Estimates, from a fitted model

# ML-estimated Debye temperature [K]; ML-estimated linear thermal expansion coefficient [10⁻⁶ K⁻¹]; ML-estimated Young's modulus [GPa]; ML-estimated bulk modulus K [gigapascals]
Cr2F3 (P21/c, #14): 353, 14.3, 63, 61
PtSnFe: 221, 10.3, 100, 136
NaO6Si2Y: 553, 9.2, 126, 89
Ge2Mn3Te6: 156, 12.5, 36.4, 28.3
InIrMn2 (I-4m2, #119): 280, 13.1, 153, 131
C6MoZr5: 677, 7.3, 414, 232
LaFe0.3Sb12Os3.7: 271, 9.8, 146, 108
Co4Er11In9: 241, 12.9, 101, 77
AgGe2P3: 344, 7.7, 99, 80
Ag5Gd2O6: 236, 11.3, 73, 103
Ce2IrO9Sr3: 359, 8.6, 131, 131
CaNiGe3: 313, 15.9, 92, 81
Pd7Ta3: 329, 9.3, 246, 220
Sr2CoO2Cu2S1.4Se0.6: 265, 15.5, 96, 75
MgSe7: 170, 25.9, 28.1, 17.5
AgNiSn2: 232, 15.5, 94, 90
GaRhY: 247, 12.5, 90, 106
AuMgTi: 268, 14.0, 115, 103
ScGeN: 480, 11.0, 184, 126
ZrSiS4: 319, 10.0, 62, 44.7
GaO2Tl: 242, 10.2, 72, 67
CuP3S2: 366, 11.0, 72, 46.1
MnNiP: 413, 14.0, 198, 131
Be13Sr: 941, 9.8, 214, 97
NbTeTi: 251, 12.2, 92, 53
Dy2CdGe2: 291, 12.8, 130, 82
Mn2Pr: 226, 14.0, 66, 61
Cd2Ge: 231, 18.5, 66, 59
As2Pd2Tb: 253, 15.4, 104, 107
Ag6CaO4: 197, 13.5, 52, 79
SrGa0.78Al0.22Ge: 273, 16.3, 83, 51
Ga0.25In0.75Sb: 217, 6.0, 60, 48.8